Ti8C4Bi in C2/m, (010) surface
functional: ML-r2SCAN
surface energy: 1.88 J/m²

NiSc$_4$Si$_8$ in Pmm2, (120) face
functional: ML-r2SCAN
surface energy: 1.33 J/m²